Rough figures, taken from calculations and perturbed at random

formula, symmetry, system, functional, remark, result
polar orthorhombic hafnium(IV) oxide, -, "migration of the silver interstitial, q = +1", approximate r²SCAN, -, [0 0 1] migration barrier 1.35 eV
ZrSiO4, I41/amd, "F migration by the vacancy mechanism, zircon-type, on O's site, paired with a vacancy of O, charge +3", approximate r²SCAN, The r2SCAN search in 324 sites also met a path whose top is at only about 2.3 eV, 3D migration energy barrier Em 3.38 eV